The following values are all machine-learning estimates of the named functional's results, rather than calculations or measurements. Some random noise has been added.

What does surrogate r2SCAN give for the segregation energy of interstitial F at the plane of contact between amorphous Al2Si2O7 and Ge(001) (remark: an idealized interface; a learned potential made the glass)? about -1.7 eV.
According to surrogate HSE06, the neutral binding energy (referenced to the two isolated neutral defects, positive if pairing is favoured) for interstitial C adjacent to C occupying one O site in HfSiO4 equals 3.73 eV.
For a system consisting of substitutional Se on the Ge site at the buried interface of Na-covered Ge(110) (remark: an idealized interface), the surrogate r2SCAN bulk-to-interface transfer energy (dopant energy at the best interface site minus that in the semiconductor) is -3.8 eV.
Modelling an overlayer of W(110) on ScB2(10-11) (aluminium diboride structure) with 7.2 Cr atoms per square nanometre at the buried interface (remark: this method has passed no lab check, and failed one on pairs that react) with surrogate r2SCAN+rVV10, one finds that the interfacial work of separation (both surfaces relaxed, impurity retained by the one that binds it more strongly) is 4.0 J/m².
